Compound & Symmetry & System & Method & Remark & Result \\
\hline
Ra5Te4Se & P3m1 & - & ML-r²SCAN+rVV10 & without LO-TO splitting & maximum zone-center phonon frequency (no LO-TO splitting) 123 1/cm \\
TiCd3(11-22) surface & P-6m2, #187 & - & ML-r2SCAN & - & work function φ 4.01 eV \\
Pm-3m VIr3(100) on Fm-3m SrS(100) & - & - & ML-r²SCAN+rVV10 with HSE06 band edges & this method failed a lab check & φBn 0.51 eV \\
trigonal MgO2H2 (0001) covered by monoclinic strontium germanate (100) & - & - & ML-r²SCAN+rVV10 & this method failed a lab check & work of separation 0.62 J m-2 \\
In0.125Al0.1875Ga0.6875P/GaAs0.4375P0.5625 on GaP(001) & - & - & ML-HSE06 with spin–orbit coupling & this method failed a lab check & conduction band offset Ec(GaAs0.4375P0.5625) − Ec(In0.125Al0.1875Ga0.6875P) 0.13 eV \\
Zr3SnO8 & P-43m, #215 & - & ML-r²SCAN+rVV10 & - & CBM effective mass 1.74 m₀ \\
WMoTe2Se2 & P-6m2 & interstitial H & ML-HSE06 & further charges may be stable & transition level ε(+/0) measured from the VBM 1.03 eV \\
LiCuI2 & I-42d, #122 & - & ML-r²SCAN+D4 & - & E_form -0.76 eV per atom \\
TiSnO4 & Cc, #9 & - & ML-HSE06 & - & clamped-ion dielectric permittivity ε(∞) 4.75 \\
Ba4Bi2O9 & P21/c, #14 & - & ML-r²SCAN+rVV10 & - & shear elastic modulus 34.8 GPa \\
amorphous SiO2/HfO2 with a mixed-oxide dipole layer (75% Nb, 25% Li) & - & - & ML-r2SCAN & a learned potential made the glass; this method failed a lab check; the HfO2 is largely crystalline & threshold voltage shift -0.434 V \\
amorphous Si0.81Hf0.12B0.07O1.96 & - & - & ML-r²SCAN+rVV10 & a learned potential made the glass & material density 2.87 g cm⁻³ \\